Estimated by a model fitted to DFT

formula & theory & work per unit area to separate the interface into two free surfaces [J/m2] \\
\hline
P-62m CaAgAs(0001)/P-3m1 Ac2O3(0001) & estimated r2SCAN+rVV10 & 0.72 \\
P-3m1 CaMg2N2(10-11)/Fm-3m KI(100) & estimated r2SCAN+rVV10 & 0.27 \\
P-3m1 CaMg2N2(0001) on P63/mmc MoS2(0001) & estimated r2SCAN+rVV10 & 0.5 \\
Fm-3m Cu(110)/Pm-3m CoGa(110) & estimated r2SCAN+rVV10 & 3.07 \\